Surrogate-model predictions

estimated HSE06 gives carbon-site oxygen neighboring a lithium interstitial in 4H-SiC (P6$_{3}$mc, hexagonal) a binding energy (positive if they attract) (between neutral defects) of 1.43 eV.

ML-HSE06 predicts that V$_\text{Hf}$-mediated Ni$_\text{Hf}$ diffusion in monoclinic HfO$_{2}$ (+2 charge state) has a migration barrier of 3.37 eV.